Output of a DFT surrogate for materials that may not exist:

* bilayer CuI2: ML-r2SCAN+rVV10 (remark: this method failed a lab check) work of adhesion (W_ad) 0.24 J m-2
* amorphous Te54B46 oxynitride with 41% N: ML-r2SCAN+rVV10 (remark: a learned potential made the glass) formation energy per atom (E_form) -1.1 eV atom⁻¹
* alpha-LiAlSi₂O₆, Ni at the Li position, Δμ at the growth limit of lowest defect ΔH_f: ML-r2SCAN with HSE06 band edges (remark: further charges may be stable) formation energy ΔE_f with the Fermi level at the center of the bandgap 1.1 eV
* InₓAl₁₋ₓP (x = 0.875)/In₀.₃₁₂₅Al₀.₆₈₇₅As₀.₄₃₇₅P₀.₅₆₂₅ heterojunction, strained to GaAs (110): ML-HSE06+SOC (remark: this method failed a lab check) conduction band step from In₀.₈₇₅Al₀.₁₂₅P to In₀.₃₁₂₅Al₀.₆₈₇₅As₀.₄₃₇₅P₀.₅₆₂₅ 0.1 eV
* Pd2Zn (Pnma), (001) surface: ML-r2SCAN WF 4.6 eV
* O3 Sc1 Y1 (P6₃cm), (112̄0) facet: ML-r2SCAN+rVV10 valence band maximum below the vacuum level 5.9 eV
* Ir₁₁P₂₇Si₄Ta₅₈ glass: ML-r2SCAN (remark: a learned potential made the glass; the modulus is about 15% above a fully relaxed glass's) modulus of elasticity 193 GPa
* P2 Se3 Si1 Y6 (C2/m): ML-r2SCAN+rVV10 bulk modulus B 84 GPa
* P4/mmm MnIr(110) on P63mc CdSe(0001)B, fit 2: ML-r2SCAN+rVV10 with HSE06 band edges (remark: this method failed a lab check) electron Schottky barrier 0.2 eV
* Ti3SiC2 on ZnSe(110): ML-r2SCAN interfacial energy per unit area (γ_int) -1.2 J m-2
* As1 Au1 Se1 (Pca2₁), antisite As on the Au sublattice: ML-HSE06 (remark: further charges may be stable) (0/+1) level relative to the valence band maximum 0.2 eV
* Ge1 Ta3 (P4₂/n), (100) facet: ML-r2SCAN+rVV10 WF 4.1 eV
* Mg5 Sn2 (Cmcm), (001) facet: ML-r2SCAN WF 3.9 eV
* MoSi2 on F-terminated diamond(110): ML-r2SCAN interfacial energy per unit area (γ_int) -2.6 J m-2
* Zr₃In/AlGaN₂(0001̄): ML-r2SCAN with HSE06 band edges (remark: this method failed a lab check) electron Schottky barrier 0.8 eV
* Rh2 Sn5 (P6₃/mmc): ML-r2SCAN intrinsic resistivity at 300 K 31 μΩ-cm